Estimates, from a fitted model

Columns: ML-estimated Debye temperature [K]; ML-estimated room-temperature thermal conductivity [W/(m K)]; ML-estimated bulk modulus B [GPa]
Ga20TeMo3.8Ir0.2 is 272 3.01 86
SrCo2As1.2N0.8 is 290 11.2 81
HfAsZr is 295 14.7 132
Hf3NbN4 is 477 29.3 279
Dy2Si2Cd is 338 15.8 87
Be2Os2O7 is 581 12.9 211
Ti2Ga4Fe is 397 9.8 131
Ni11.23Mo1.77 is 439 24.8 213